Within ML-DFT (r2SCAN), Hg(IO3)2 [C2] is found to have a K0 of 31.2 GPa.